| crystal | symmetry | case | functional | remark | result |
|---|---|---|---|---|---|
| WB(112) with a Bi(0001) overlayer | - | - | ML-r2SCAN+rVV10 | this method failed a lab check | work of separation 1.1 J/m^2 |
| SrRuMo$_{2}$ | Pnma | one molybdenum and one ruthenium atom with their lattice sites swapped, charge: 0 | ML-r2SCAN meta-GGA | - | energy required to interchange two atoms on nearby lattice sites 0.8 eV |
| amorphous Si72Al23Y5 oxynitride with 46% N | - | - | ML-r2SCAN meta-GGA | a learned potential made the glass | low-frequency dielectric constant 8 |
| NaCuCeTe$_{3}$ | P2/c | - | ML-r2SCAN+rVV10 | - | electron band mass 32 m0 |
| CrFe$_{2}$Rh$_{5}$ | Pbam | (021) facet | ML-RPBE | - | energy of nitrogen adsorption with the revised Perdew–Burke–Ernzerhof (RPBE) functional -0.5 eV |
| amorphous Hf53Mg38Sc9 oxide | - | - | ML-r2SCAN+rVV10 | a learned potential made the glass | mass per unit volume 7.2 g cm⁻³ |
| Zr5Ge3 | P63/mcm | - | ML-r2SCAN meta-GGA | - | orientation-averaged linear expansion coefficient α(300 K) 8 ppm/K |
| YSc$_{5}$Ag$_{2}$ | Immm | - | ML-r2SCAN meta-GGA | - | shear modulus 28 GPa |